compound, functional, remark, density [g/cm³]
amorphous Mg97Fe3 oxynitride with 62% N, ML-r2SCAN+rVV10, a learned potential made the glass, 2.80
a-TiO₂-ZrO₂ (molar ratio 72:28), ML-r2SCAN+rVV10, a learned potential made the glass, 4.42
a-Al₄₇B₄₀Hf₁₃, ML-DFT-r2SCAN, a learned potential made the glass, 5.53
amorphous Se85Sr15 oxide, ML-r2SCAN+rVV10, a learned potential made the glass, 4.21
a-TiO₂-SrO-HfO₂ (molar ratio 53:29:18), ML-r2SCAN+rVV10, a learned potential made the glass, 5.07
a-B₂O₃-CaO-SiO₂ (molar ratio 41.8:29.8:28.4), ML-r2SCAN+rVV10, a learned potential made the glass, 2.37
a-Zn₀.₆₆Ta₀.₃₄O₀.₆N₀.₆, ML-r2SCAN+rVV10, a learned potential made the glass, 7.26
a-HfO₂-Y₂O₃-La₂O₃ (molar ratio 93.6:3.7:2.7), ML-r2SCAN+rVV10, a learned potential made the glass, 9.04
a-SiO₂-P₂O₅-B₂O₃ (molar ratio 61.1:26.4:12.5), ML-r2SCAN+rVV10, a learned potential made the glass, 2.32
amorphous Zn51S24Ge13Sn12 oxide, ML-r2SCAN+rVV10, a learned potential made the glass, 4.73
a-SiO₂-B₂O₃-Al₂O₃ (molar ratio 57.1:26.4:16.4), ML-r2SCAN+rVV10, a learned potential made the glass, 2.18
a-Ni₅₉W₃₂Te₉, ML-DFT-r2SCAN, a learned potential made the glass, 12.92